Machine-learning estimates, not calculations

HfO2 (Pca21), 1NN complex of a vacancy left by a missing Hf atom with an extra O atom between lattice sites; ML-predicted HSE06 (remark: shallow levels aren't counted); distance of the -4/-6 level below the conduction band: 2.98 eV
germanium, complex of Bi substituting for Ge and a Co atom occupying a Ge site; surrogate HSE06; binding energy of the neutral pair: 0.9 eV
h-BN (P63/mmc), O_i defect directly beside Fe at an interstitial site; ML-estimated HSE06 (remark: shallow levels aren't counted); transition level below conduction band (+2/+1): 5.3 eV
HfZrO4 (Pc), Al at a Hf site next to a Cr_i interstitial, an ordered alloy; ML-HSE06 (remark: shallow levels aren't counted); transition level below conduction band (+2/+1): 3 eV
c-In2O3, 1NN complex of a single F interstitial with one As atom in place of a host O atom; ML-predicted HSE06; binding energy when E_F lies at the host's own trapped hole's level: 1 eV
hexagonal La2O3, Mn on La's site next to interstitial H; ML-predicted HSE06; neutral-state association energy: 3.15 eV
ZnTe (F-43m), Al occupying one Zn site paired with the O interstitial at nearest-neighbour distance; ML-estimated HSE06; Fermi-level-dependent binding energy at the conduction band's bottom: 0.28 eV
TiN, In_N–V_N pair, rock-salt; ML-r2SCAN; migration barrier: 4.61 eV
bulk 2H-WS2, complex of Re at a W site and a Na interstitial; ML-HSE06 (remark: shallow levels aren't counted); +1/0 level, VBM-referenced: 0.95 eV
α-quartz SiO2, Zn on Si's site next to interstitial N; estimated HSE06; binding energy with the Fermi level at mid-gap: 2 eV
β-Ga2O3, single Mo atom replacing Ga as a nearest neighbour of Al occupying one Ga site; ML-estimated HSE06 (remark: shallow levels aren't counted); E(+3/+2) − E_VBM: 1.32 eV
anatase TiO2, one Cl atom in an interstitial position directly beside substitutional Sn on the Ti site; ML-HSE06 (remark: shallow levels aren't counted); transition level above valence band (+1/0): 2.71 eV
zinc-blende GaP (F-43m), Se on P's site next to interstitial Be; estimated HSE06 (remark: shallow levels aren't counted); transition level for +3/+1 relative to the VBM: 0.6 eV
silicon, first-neighbour pair formed by the Co interstitial and the Co_i defect; surrogate HSE06 (remark: shallow levels aren't counted); ε(+1/0) referenced to the valence band edge: 0.77 eV
C (Fd-3m), P on C's site next to interstitial Mn; surrogate HSE06 (remark: shallow levels aren't counted); transition level for +1/0 relative to the VBM: 3.16 eV
ZnO (P63mc), diffusing C interstitials, q = 0, wurtzite; surrogate HSE06; migration barrier: 1.64 eV
monoclinic ZrO2, Hf_Zr substitutional defect in the first coordination shell of Cd substituting for Zr; ML-estimated HSE06 (remark: shallow levels aren't counted); +1/0 charge-state transition energy above the VBM: 0.43 eV
wurtzite GaN, Bi in interstitial configuration carrying total charge +1; surrogate r2SCAN; migration energy: 1.31 eV
InGaZnO4 (P2/m), nearest-neighbour pair of a single Sc atom replacing Ga and the Zn monovacancy, an ordered alloy; ML-predicted HSE06; charge-conserving binding energy for Sc_Ga(0) + v_Zn(-2) → Sc_Ga–v_Zn(-2): 0.11 eV
C-type Y2O3, complex of Be at a site normally held by Y and an interstitial Cl atom at nearest-neighbour separation; ML-HSE06 (remark: shallow levels aren't counted); transition level above valence band (-1/-2): 3.22 eV
tetragonal SrTiO3, first-neighbour pair formed by substitutional P on the O site and Zn on the Sr sublattice; ML-HSE06; binding energy (positive if they attract) (Fermi level at the conduction band's bottom): 0.82 eV
4H-SiC, nearest-neighbor pair of Sn replacing a Si atom and a Pt_Si substitution; estimated HSE06 (remark: shallow levels aren't counted); depth of the -1/-2 level below the CBM: 0.6 eV
hafnon, HfSiO4, Fe replacing a Si atom paired with Sc replacing a Si atom; ML-HSE06; binding energy (positive if they attract) (Fe_Si(-1) + Sc_Si(-1) → Fe_Si–Sc_Si(-2)): -0.28 eV
SiGe, ordered as zinc blende (the real alloy is random), Sc_Si-Sn_Ge pair; ML-estimated HSE06; binding energy in the neutral charge state: 0.02 eV
LaAlO3 (R-3c), migration of interstitial Sn, rhombohedral, charge 0; estimated r2SCAN; migration barrier: 1 eV
wurtzite BeO, H interstitial paired with an interstitial Ni atom at nearest-neighbour distance; ML-predicted HSE06; association energy for H_i(+1) + Ni_i(0) → H_i–Ni_i(+1): 1.01 eV
rutile SnO2 (P42/mnm), complex of Sb at a Sn site and interstitial Cl; surrogate HSE06; binding energy with pair and constituents neutral: -0.4 eV
zinc-blende CdTe, I_Te-Sn_Cd pair; surrogate HSE06; binding energy (positive if they attract) (Fermi level at the valence band's top): -0.77 eV
zinc-blende GaAs, Nb_Ga substitution beside a carbon atom occupying a gallium site; ML-estimated HSE06; binding energy (positive if they attract) (C_Ga(0) + Nb_Ga(0) → C_Ga–Nb_Ga(0)): 0.37 eV
wurtzite AlN (P63mc), C_i defect and Fe on the Al sublattice on neighbouring sites; surrogate HSE06 (remark: shallow levels aren't counted); ε(+1/0) − E_V: 2.38 eV
CaF2, Sb on interstitial sites with charge +3, fluorite-type; estimated r2SCAN; hopping barrier for long-range diffusion: 2.11 eV
CuAu-I ordered InGaAs2 (P-4m2), Al_Ga-V_Ga complex, an ordered alloy; ML-HSE06 (remark: shallow levels aren't counted); transition level for -1/-2 relative to the VBM: 0.31 eV